# Estimates from a network trained on simulations for known or invented materials (not first-principles results)

With ML-r2SCAN and r2SCAN+rVV10, we obtain for Ba2FSb (space group Fm-3m, no. 225) an optical permittivity ε_opt of 7.26.
With ML-hybrid DFT (HSE06), we obtain for ZnMgGeS4 (space group Pca21, no. 29) an optical permittivity ε_opt of 4.73.
With ML-r2SCAN and r2SCAN+rVV10, we obtain for Cd4CaSe5 (space group Cm, no. 8) an optical permittivity ε_opt of 5.60.
Calculations on ScIn3O6 (space group R-3, no. 148) with ML-hybrid DFT (HSE06) yield an optical permittivity ε_opt of 3.95.